Surrogate-model predictions

| compound | method | remark | interfacial work of separation [J/m2] |
|---|---|---|---|
| Mo (110) (Im-3m) with a TbTe (100) (Fm-3m) overlayer | ML-predicted r2SCAN+rVV10 | - | 2.18 |
| PrMg (100) (Pm-3m) with a PrCd (100) (Pm-3m) overlayer | ML-predicted r2SCAN+rVV10 | - | 2.43 |
| V5Si3 (101) (I4/mcm) with a TaIr3 (111) (Pm-3m) overlayer | ML-predicted r2SCAN+rVV10 | - | 5.14 |
| Ca2PI (10-14) (R-3m) with a BaPd (111) (Cmcm) overlayer | ML-predicted r2SCAN+rVV10 | this method failed a lab check: work of separation | 0.65 |
| P63/mmc Zr2InN(0001) on Pm-3m NiAl(110) | ML-predicted r2SCAN+rVV10 | - | 4.07 |
| Ni (001) coating on ReB2 (10−10) | ML-predicted r2SCAN+rVV10 | this method has passed no lab check, and failed one on pairs that react | 5.19 |
| Fm-3m LaS(100) on P21/m HfTe3(001) | ML-predicted r2SCAN+rVV10 | - | 1.42 |
| R-3m B13C2(0001) on Pnma GdScO3(110) | ML-predicted r2SCAN+rVV10 | this method failed a lab check: work of separation | 2.92 |